* AsHF4 [P21/c]: ML-r2SCAN+rVV10 effective hole mass 3.9 m_0
* Fm-3m Al(111) on P-3m1 ThCu2P2(0001): ML-r2SCAN+rVV10 with HSE06 band edges (remark: this method failed a lab check) n-type SBH -0.06 eV